* cubic BaSr3Mn4O12 (Im-3m): ML-r2SCAN+U K0 186 GPa
* Sb0.18Se0.58S0.24 glass: ML-r2SCAN with HSE06's shift (remark: a learned potential made the glass; this method failed a lab check) predicted Tauc gap 1.38 eV
* K3SbO (P-4m2): ML-r2SCAN formation energy from the elements -0.98 eV atom⁻¹
* Nb3ZnN5O5F22 (P42cm): ML-r2SCAN+rVV10 mh 14.1 m0
* PoSe2 (P-3m1), temperature: 300: ML-r2SCAN+rVV10 direction-averaged phonon thermal conductivity of the isotopically pure crystal at room temperature from the Boltzmann transport equation with r2SCAN 3.9 W m⁻¹ K⁻¹
* orthorhombic Bi2V4O13 (Cmc21): ML-r2SCAN+rVV10 effective mass of electrons 2.72 m0
* orthorhombic GdPtSn (Pnma): ML-r2SCAN predicted E_gap 0.00 eV
* rhombohedral K4ZnP2 (R-3m): ML-r2SCAN+rVV10 (remark: without LO-TO splitting) top zone-centre optical mode 420 cm⁻¹
* orthorhombic DyMnAl (Imma): ML-r2SCAN, from the Fermi surface mean plasma frequency 3.07 eV
* Pm-3m Ba3SnO(110) on P42/mnm SnO2(101): ML-r2SCAN+rVV10 (remark: this method failed a lab check) work of separation 1.73 J m⁻²
* C15H20BrNO3 (P21), at 300 K: ML-r2SCAN isotopically pure lattice thermal conductivity 1.13 W m⁻¹ K⁻¹
* Ni3Ge in contact with AlGaN2(10-10): ML-r2SCAN interfacial energy 2.01 J m⁻²